# Approximate values from a learned model for real and hypothetical materials (not simulated directly)

## amorphous niobium-germanium-selenium (70 at.% Nb, 3 at.% Ge and 27 at.% Se)
ML-r2SCAN with HSE06's shift results
remark: a learned potential made the glass; this method failed a lab check
estimated Tauc gap: 2.67 eV